Machine-learning estimates, not calculations

## wurtzite GaN, nearest-neighbour pair of the N_i defect and N occupying one Ga site
ML-HSE06 results
binding energy of the pair in charge state +3: 1.46 eV